Rough figures, taken from calculations and perturbed at random

formula	case	theory	migration barrier (along [0 1 0]) [eV]
orthorhombic YF3	interstitial tungsten diffusion, 2+ charge state, unpaired electrons: 2	approximate r²SCAN	1.38